Surrogate-model predictions

Ag2SiO3 (001) (P212121) on a SnS2 (0001) (P-3m1) substrate / ML-estimated r²SCAN+rVV10 / W_sep 0.42 J/m2
CrB (010) (Cmcm) on a NbP (001) (I41md) substrate / ML-estimated r²SCAN+rVV10 / W_sep 4.55 J/m2
YZn (100) (Pm-3m) on a CuAl2 (110) (I4/mcm) substrate / ML-estimated r²SCAN+rVV10 / W_sep 2.78 J/m2
Al4CO4 (010) (Cmc21) on a SrAl4O7 (100) (C2/c) substrate / ML-estimated r²SCAN+rVV10 / W_sep 0.98 J/m2
SrPd2 (110) (Fd-3m) on a BiFeO3 (11-20) (R3c) substrate / ML-estimated r²SCAN+rVV10 (remark: this method failed a lab check: work of separation) / W_sep 2.33 J/m2
FePt (001) (P4/mmm) on a Nb2GaC (0001) (P63/mmc) substrate / ML-estimated r²SCAN+rVV10 / W_sep 5.75 J/m2
V (110) bonded to BeAl2O4 (100) / ML-estimated r²SCAN+rVV10 (remark: this method failed a lab check: a work of adhesion's change between two substrates) / W_sep 2.1 J/m2
MgPd (111) (Pm-3m) on a Mg2Ge (111) (Fm-3m) substrate / ML-estimated r²SCAN+rVV10 (remark: this method failed a lab check: work of separation) / W_sep 2.51 J/m2
YGa2 (10-11) (P6/mmm) on a CaPtF6 (01-12) (R-3) substrate / ML-estimated r²SCAN+rVV10 (remark: this method failed a lab check: work of separation) / W_sep 3.35 J/m2
Zr (10-10) (P63/mmc) on a Ru2Si (100) (Pnma) substrate / ML-estimated r²SCAN+rVV10 / W_sep 5.57 J/m2
MgI2 (0001) (P-3m1) on a NaBr (100) (Fm-3m) substrate / ML-estimated r²SCAN+rVV10 / W_sep 0.15 J/m2
Ni3Se2 (10-11) (R32) on an YCuO2 (11-20) (P63/mmc) substrate / ML-estimated r²SCAN+rVV10 (remark: this method failed a lab check: work of separation) / W_sep 0.9 J/m2
Pm-3m TbMg(100) on R-3m B6O(10-11) / ML-estimated r²SCAN+rVV10 (remark: this method failed a lab check: work of separation) / W_sep 3.84 J/m2
Ti3AlC2 (0001) (P63/mmc) on a La2O2S (0001) (P-3m1) substrate / ML-estimated r²SCAN+rVV10 (remark: this method failed a lab check: work of separation) / W_sep 2.04 J/m2
Ba (110) bonded to ThO2 (110) / ML-estimated r²SCAN+rVV10 (remark: this method failed a lab check: a work of adhesion's change between two substrates) / W_sep 0.85 J/m2
FeSi2 (010) (Cmce) on a TeO2 (100) (P41212) substrate / ML-estimated r²SCAN+rVV10 / W_sep 1.82 J/m2
P21/c Co2Al9(011) on P63/mmc Tm(0001) / ML-estimated r²SCAN+rVV10 / W_sep 3.16 J/m2
HfO2 (001) (P42/nmc) on a XeF2 (101) (I4/mmm) substrate / ML-estimated r²SCAN+rVV10 / W_sep 0.52 J/m2
Tl (0001) bonded to TaN-terminated Ta2N (−12−11) / ML-estimated r²SCAN+rVV10 (remark: this method has passed no lab check, and failed one on pairs that react) / W_sep 1.67 J/m2
Fm-3m GdSb(100) on Fd-3m LaMg2(100) / ML-estimated r²SCAN+rVV10 / W_sep 1.99 J/m2
Ta2GaC (0001) (P63/mmc) on a HfW2 (100) (Fd-3m) substrate / ML-estimated r²SCAN+rVV10 / W_sep 5.09 J/m2
LiI (100) (Fm-3m) on a SrTe (100) (Fm-3m) substrate / ML-estimated r²SCAN+rVV10 / W_sep 0.27 J/m2
YPd3 (111) (Pm-3m) on a K3Sb (0001) (P63/mmc) substrate / ML-estimated r²SCAN+rVV10 (remark: this method failed a lab check: work of separation) / W_sep 1.15 J/m2
La2O2S (0001) (P-3m1) on a Rb2TeCl6 (111) (Fm-3m) substrate / ML-estimated r²SCAN+rVV10 / W_sep 0.48 J/m2
Pd4Se (001) (P-421c) on a HfGe2 (010) (Cmcm) substrate / ML-estimated r²SCAN+rVV10 / W_sep 3.88 J/m2
NbSe2 (0001) (P63/mmc) on an InSiTe3 (0001) (P-31m) substrate / ML-estimated r²SCAN+rVV10 (remark: this method failed a lab check: work of separation) / W_sep 0.33 J/m2
Pd4S (110) (P-421c) on an AcH2 (111) (Fm-3m) substrate / ML-estimated r²SCAN+rVV10 / W_sep 2.97 J/m2
Dy (0001) (P63/mmc) on a TiAl3 (101) (I4/mmm) substrate / ML-estimated r²SCAN+rVV10 / W_sep 2.86 J/m2
TaSi2 (10-10) (P6422) on a NiTe2 (0001) (P-3m1) substrate / ML-estimated r²SCAN+rVV10 / W_sep 1.72 J/m2
K (110) bonded to O-terminated PtCoO2 (0001) / ML-estimated r²SCAN+rVV10 (remark: this method has passed no lab check, and failed one on pairs that react) / W_sep 2.74 J/m2
LaCuO3 (11-20) (R-3c) on a NdRhO3 (100) (Pnma) substrate / ML-estimated r²SCAN+rVV10 (remark: this method failed a lab check: work of separation) / W_sep 3.26 J/m2
LaNi2 (100) (Fd-3m) on a TaSb2 (20-1) (C2/m) substrate / ML-estimated r²SCAN+rVV10 / W_sep 2.26 J/m2